{"formula": "HgGa4As4Se", "sg": "R3m", "case": "point defect N_As", "xc": "ML-r²SCAN+rVV10 with HSE06 band edges", "remark": "further charges may be stable", "ε(0/-1) − Ev [eV]": 0.9}
{"formula": "Hf3Fe6H8", "sg": "I41/a", "xc": "ML-DFT (r2SCAN)", "ρ(300 K) [μΩ·cm]": 52}
{"formula": "1L-α-In2Se3 (tetrahedral In down) supported on Ta2Se", "xc": "ML-r²SCAN+rVV10", "unrelaxed W_sep [J/m^2]": 0.3}
{"formula": "Au(111) on Sr-ended SrHfO3(101) (orthorhombic perovskite structure)", "xc": "ML-r²SCAN+rVV10 with HSE06 band edges", "Schottky barrier to the conduction band [eV]": 3.6}
{"formula": "cubic SiC2N4(100) with an orthorhombic Ag2SO4(111) overlayer", "xc": "ML-r²SCAN+rVV10", "remark": "this method failed a lab check", "interfacial work of separation [J/m^2]": 1.0}
{"formula": "amorphous 25.8Al2O3–39SiO2–35.2SrO (mol%)", "xc": "an ML model of a learned potential", "mass density [g cm⁻³]": 3.2}
{"formula": "C4H9NO2S", "sg": "P-1", "case": "N/S site exchange, charge: 0", "xc": "ML-DFT (r2SCAN)", "ΔE for site exchange of a nearby atom pair [eV]": 1.6}
{"formula": "SrHfxTi1−xO3 (x = 0.5)–AgNbxSb1−xO3 (x = 0.75) heterointerface grown on K0.5Ag0.5Ta0.25Nb0.75O3(001)", "xc": "an ML model of a dielectric-dependent hybrid + SOC", "remark": "this method failed a lab check", "VBM of SrHf0.5Ti0.5O3 relative to AgNb0.75Sb0.25O3 [eV]": -0.7}
{"formula": "MgSi2Se5", "sg": "C2/c", "xc": "ML-r²SCAN+rVV10", "electron band mass [m_0]": 0.6}
{"formula": "amorphous Ga35In9S56", "xc": "ML-r²SCAN with HSE06's shift", "remark": "a learned potential made the glass; this method failed a lab check", "estimated Eg (Tauc) [eV]": 2.2}
{"formula": "AlNi5Te5Mo3", "sg": "C2/m", "xc": "ML-DFT (r2SCAN)", "E_form [eV/atom]": -0.2}
{"formula": "film of orthorhombic Cu3Ge(001) on SiO2(001) [I-42d]", "xc": "ML-r²SCAN+rVV10 with HSE06 band edges", "remark": "this method failed a lab check", "Schottky barrier to the conduction band [eV]": 3.5}